ML-r2SCAN, against HSE06's band edges predicts that phosphorus substituting for sulfur (P_S) in AgGaSnSeS3 [P1] has a min(ET − EV, EC − ET) for the deepest defect level of 0.94 eV.

ML-r2SCAN+rVV10, against HSE06's band edges predicts that interstitial H in As8S9 [P2/c] has a min(ET − EV, EC − ET) for the deepest defect level of 0.98 eV.

ML-r2SCAN, against HSE06's band edges predicts that technetium substituting for niobium (Tc_Nb) in ordered Na0.5Li0.5Nb3O8 [Pmm2] has a min(ET − EV, EC − ET) for the deepest defect level of 1.59 eV.

ML-r2SCAN+rVV10, against HSE06's band edges predicts that hydrogen at an interstitial site (H_i) in ordered In0.25Ga0.75As0.75P0.25 [Pmn2_1] has a min(ET − EV, EC − ET) for the deepest defect level of 0.436 eV.

ML-r2SCAN+rVV10, against HSE06's band edges gives hydrogen at an interstitial site (H_i) in MoAs2Te2 [P3m1] a min(ET − EV, EC − ET) for the deepest defect level of 0.281 eV.

ML-r2SCAN+rVV10, against HSE06's band edges gives Pd on Al's site in Al2GeTe [I-42d] a min(ET − EV, EC − ET) for the deepest defect level of 0.72 eV.

ML-r2SCAN, against HSE06's band edges predicts that scandium at an interstitial site (Sc_i) in tellurium(IV) oxide (TeO2) [P2_12_12_1] has a min(ET − EV, EC − ET) for the deepest defect level of 1.85 eV.

ML-r2SCAN, against HSE06's band edges predicts that germanium substituting for zirconium (Ge_Zr) in zirconium(IV) oxide (ZrO2) [P2_1/c] has a min(ET − EV, EC − ET) for the deepest defect level of 1.51 eV.

ML-r2SCAN, against HSE06's band edges predicts that boron at an interstitial site (B_i) in ZnBeTe2 [Pmn2_1] has a min(ET − EV, EC − ET) for the deepest defect level of 0.77 eV.

ML-r2SCAN, against HSE06's band edges gives iron at an interstitial site (Fe_i) in Zn2TaN3 [Cmc2_1] a min(ET − EV, EC − ET) for the deepest defect level of 1.49 eV.

ML-r2SCAN, against HSE06's band edges predicts that ruthenium at an interstitial site (Ru_i) in Sc3AlO6 [R-3] has a min(ET − EV, EC − ET) for the deepest defect level of 2.81 eV.

ML-r2SCAN, against HSE06's band edges gives rhodium substituting for germanium (Rh_Ge) in perovskite zinc metagermanate [Pnma] a min(ET − EV, EC − ET) for the deepest defect level of 1.59 eV.